Surrogate-model predictions for possibly hypothetical materials (not calculations):

With ML-r2SCAN meta-GGA, we obtain for tetragonal BaSrBe7B6C7 in P4/nbm a shear modulus of 120 GPa.
With ML-r2SCAN meta-GGA, we obtain for TiRe on CdSe(000-1) an interface energy of 0.10 J/m².